Estimates for ideal, clean interfaces

According to ML-estimated r²SCAN+rVV10, niobium nitride (10$\bar{1}$0) [P$\bar{6}$m2] on a silver indium telluride (001) [I$\bar{4}$2d] substrate (remark: this method failed a lab check: work of separation) has an interfacial work of separation of 0.53 J m⁻².